Estimates for ideal, clean interfaces

formula  method  remark  ideal work of separation [J m⁻²]
P4mm BaTiO3(100) on R-3m CdCl2(0001)  surrogate r2SCAN+rVV10  -  0.43
Cu₆Sn₅ (100)/Nb₃Al₂C (110) interface  surrogate r2SCAN+rVV10  -  2.9
CaWO₄ (112)/K₂PtS₂ (001) interface  surrogate r2SCAN+rVV10  -  0.36
VIr₃ (111)/Ti₂C (111) interface  surrogate r2SCAN+rVV10  -  5.88
Nb (110)/NaTaO₃ (010) (orthorhombic perovskite type)  surrogate r2SCAN+rVV10  this method failed a lab check: a work of adhesion's change between two substrates  1.07
NbPd₃ (101)/cubic ZnS (110) interface  surrogate r2SCAN+rVV10  this method failed a lab check: work of separation  2
Ac₂O₃ (0001)/Ba₂ZnN₂ (110) interface  surrogate r2SCAN+rVV10  -  0.99
CrB (010)/Ni₃P (110) interface  surrogate r2SCAN+rVV10  -  3.83
Pt₂Si (101)/Pd (110) interface  surrogate r2SCAN+rVV10  -  3.32
Im-3m Fe(111) on Pm-3m Ni3Si(110)  surrogate r2SCAN+rVV10  -  5.21
NdZn (111)/Cr₂O₃ (0001) interface  surrogate r2SCAN+rVV10  this method failed a lab check: work of separation  3.4
Ag₂BaSnSe₄ (001)/Zn₃Mo₂O₉ (001) interface  surrogate r2SCAN+rVV10  -  1.12
Cr (111)/MgI₂ (0001) interface  surrogate r2SCAN+rVV10  this method failed a lab check: work of separation  0.44
Nb (111)/CrB (111) interface  surrogate r2SCAN+rVV10  -  4.52
HoTl (100)/Bi (01-12) interface  surrogate r2SCAN+rVV10  -  1.91
Mg(0001) on MoO2(−101) (tugarinovite structure)  surrogate r2SCAN+rVV10  this method has passed no lab check, and failed one on pairs that react  2.07
Be (0001)/CaWO₄ (112) (scheelite type)  surrogate r2SCAN+rVV10  this method failed a lab check: a work of adhesion's change between two substrates  0.7
YPt₃ (111)/ZnO (11-20) interface  surrogate r2SCAN+rVV10  this method failed a lab check: work of separation  1.94
TmAu (111)/LaPd₃ (111) interface  surrogate r2SCAN+rVV10  -  2.45
Ti₅Si₃ (0001)/Ag₂SiS₃ (10-1) interface  surrogate r2SCAN+rVV10  this method failed a lab check: work of separation  1.7
ZrTe (11-20)/Nb₃Sn (111) interface  surrogate r2SCAN+rVV10  -  2.63
Fm-3m ThN(111) on P42/mnm MgF2(100)  surrogate r2SCAN+rVV10  this method failed a lab check: work of separation  0.84
rhombohedral BaTiO₃ (11-20)/PbZrO₃ (001) interface  surrogate r2SCAN+rVV10  -  1.2
Pd₁₆S₇ (110)/PrMg₂ (110) interface  surrogate r2SCAN+rVV10  -  3.36